Estimated by a model fitted to DFT

{"formula": "α-gallium nitride", "case": "Zr–Be defect pair (Zr_Ga–Beᵢ)", "xc": "ML-estimated HSE06", "remark": "shallow levels aren't counted", "transition level above valence band (+3/+1) [eV]": 2.81}